Estimates for ideal, clean interfaces

With ML-r²SCAN+rVV10, we obtain for hexagonal V2AlC(0001) covered by bcc W(100) a work of separation of 5.33 J/m².

Calculations on Pnma HfSi(110) on P-62m TaN(10-11) with ML-r²SCAN+rVV10 yield a work of separation of 3.08 J/m².

Calculations on tetragonal HfSiS(001) covered by β-Ta2N(11-2-1) with ML-r²SCAN+rVV10 yield a work of separation of 1.63 J/m².

Calculations on a Ce(111)/GeO2(0001) (quartz structure) stack with ML-r²SCAN+rVV10 (remark: this method failed a lab check: a work of adhesion's change between two substrates) yield a work of separation of 0.82 J/m².

Calculations on orthorhombic LaScO3(100) covered by cubic MgAl2O4(110) with ML-r²SCAN+rVV10 yield a work of separation of 2.83 J/m².

Calculations on tetragonal Ca4As2O(001) covered by cubic CoSi2(110) with ML-r²SCAN+rVV10 (remark: this method failed a lab check: work of separation) yield a work of separation of 1.12 J/m².

Calculations on rhombohedral RbYS2(10-14) covered by orthorhombic FeP2(010) with ML-r²SCAN+rVV10 yield a work of separation of 0.49 J/m².

Calculations on orthorhombic Si2N2O(100) covered by CsCl-type TbZn(110) with ML-r²SCAN+rVV10 (remark: this method failed a lab check: work of separation) yield a work of separation of 3.05 J/m².

With ML-r²SCAN+rVV10, we obtain for orthorhombic GeSe(100) covered by δ-Ni2Si(100) (remark: this method failed a lab check: work of separation) a work of separation of 1.8 J/m².

Calculations on tetragonal RbAlF4(100) covered by CsCl-type TmTl(111) with ML-r²SCAN+rVV10 (remark: this method failed a lab check: work of separation) yield a work of separation of 0.94 J/m².

With ML-r²SCAN+rVV10, we obtain for chalcopyrite-type CuPN2(100) covered by rhombohedral MnTiO3(0001) a work of separation of 1.85 J/m².

Calculations on hexagonal GaN(11-20) covered by tetragonal Zr3GeO8(101) with ML-r²SCAN+rVV10 yield a work of separation of 1.62 J/m².